Estimates for ideal, clean interfaces

{"formula": "W(110) (Pm-3n)/FeGa3(101) (P42/mnm) interface", "xc": "ML-predicted r2SCAN+rVV10", "remark": "this method failed a lab check: work of separation", "work of separation per unit area [J/m^2]": 4.36}
{"formula": "Pnma ZrGe(001) on P42/nmc HfO2(001)", "xc": "ML-predicted r2SCAN+rVV10", "remark": "this method failed a lab check: work of separation", "work of separation per unit area [J/m^2]": 1.37}
{"formula": "La2O3(0001) (P-3m1)/ScAl3C3(0001) (P63/mmc) interface", "xc": "ML-predicted r2SCAN+rVV10", "work of separation per unit area [J/m^2]": 1.81}
{"formula": "I4/mmm SnF4(001) on Fm-3m SrS(100)", "xc": "ML-predicted r2SCAN+rVV10", "work of separation per unit area [J/m^2]": 0.48}
{"formula": "Nb3Au(110) (Pm-3n)/Zn2PN3(100) (Cmc21) interface", "xc": "ML-predicted r2SCAN+rVV10", "remark": "this method failed a lab check: work of separation", "work of separation per unit area [J/m^2]": 2.89}
{"formula": "MoO2(001) (P42/mnm)/PdTe2(0001) (P-3m1) interface", "xc": "ML-predicted r2SCAN+rVV10", "work of separation per unit area [J/m^2]": 1.03}
{"formula": "Pd13Te3(100) (Fd-3m)/PbSe(100) (Fm-3m) interface", "xc": "ML-predicted r2SCAN+rVV10", "remark": "this method failed a lab check: work of separation", "work of separation per unit area [J/m^2]": 1.46}
{"formula": "Pnma SrRuO3(010) on P-421c Pd4Se(100)", "xc": "ML-predicted r2SCAN+rVV10", "work of separation per unit area [J/m^2]": 2.41}
{"formula": "Sc2C(0001) (P-3m1)/Ag3Sn(001) (Pmmn) interface", "xc": "ML-predicted r2SCAN+rVV10", "work of separation per unit area [J/m^2]": 2.61}
{"formula": "CdS(0001)B (P63mc)/TlBiS2(0001) (R-3m) interface", "xc": "ML-predicted r2SCAN+rVV10", "work of separation per unit area [J/m^2]": 0.62}
{"formula": "P63/mmc Ru(10-11) on P4/nmm CuMnAs(100)", "xc": "ML-predicted r2SCAN+rVV10", "work of separation per unit area [J/m^2]": 3.9}
{"formula": "Cr3Si(100) (Pm-3n)/TmIn3(100) (Pm-3m) interface", "xc": "ML-predicted r2SCAN+rVV10", "work of separation per unit area [J/m^2]": 3.27}